Estimated by a model fitted to DFT

formula, system, method, remark, result
monoclinic ZrO2, vacancy left by a missing O atom adjacent to the Ni interstitial, ML-predicted HSE06, shallow levels aren't counted, -1/-2 thermodynamic level (from VBM) 5 eV
monoclinic HfO2, 1NN complex of substitutional Y on the Hf site with Na substituting for Hf, ML-predicted HSE06, -, energy released by the reaction Na_Hf(-1) + Y_Hf(-1) → Na_Hf–Y_Hf(-2) 0.18 eV
4H-SiC, Ge_Si-Se_Si pair, ML-predicted HSE06, -, energy gain upon Ge_Si(0) + Se_Si(+1) → Ge_Si–Se_Si(+1) -0.01 eV
θ-Al2O3, Co interstitial [+3], surrogate r2SCAN, -, migration barrier 1.47 eV